{"formula": "SrZn2O3", "sg": "P212121", "xc": "ML-PBE0", "electronic permittivity": 3.54}
{"formula": "Co₉Se₆S₂ (110)", "sg": "Fm-3m, No. 225", "xc": "ML-r2SCAN+rVV10", "surface energy [J/m2]": 1.02}
{"formula": "amorphous Zr42Ca34Al19La5 oxynitride with 38% N", "xc": "ML-r2SCAN+rVV10", "remark": "a learned potential made the glass", "formation energy [eV/atom]": -2.66}
{"formula": "MgFe3C", "sg": "Pm-3m", "case": "(310) surface", "xc": "an ML model of the study of adsorption in HSE06+D4 (starting from r2SCAN's structures)", "adsorption energy of CO by HSE06+D4 [eV]": -2.48}